| Formula | Symmetry | Functional | Shear modulus [GPa] |
|---|---|---|---|
| monoclinic La2Ag3Pd | Cm, monoclinic | ML-r2SCAN meta-GGA | 16.1 |
| ScW4O12 | C2/m | ML-r²SCAN+U | 96 |
| trigonal ordered Rb1.5Li0.5NbO4 | P-3m1, trigonal | ML-r2SCAN meta-GGA | 14.7 |
| Ta3Ge4W2 | Cmcm | ML-r²SCAN+rVV10 | 104 |
| Pt3Mg2 | Pnma | ML-r2SCAN meta-GGA | 56 |
| orthorhombic Ba2BeAs2 | Pmmn, orthorhombic | ML-r²SCAN+rVV10 | 20.8 |
| monoclinic K3Ca2PaS6 | C2/m, monoclinic | ML-r²SCAN+rVV10 | 25.6 |
| hexagonal RbNb3Se3 | P6_3/m, hexagonal | ML-r2SCAN meta-GGA | 23.0 |